Machine-learning estimates, not calculations

rutile (TiO2), Li_i defect with W at a site normally held by Ti as its nearest neighbour / ML-predicted HSE06 (remark: shallow levels aren't counted) / transition level above valence band (+2/+1) 3.02 eV
bixbyite In2O3 [Ia-3], Zn in place of one In atom paired with interstitial C / ML-estimated HSE06 (remark: shallow levels aren't counted) / ε(+3/+1) above the valence band maximum 2.34 eV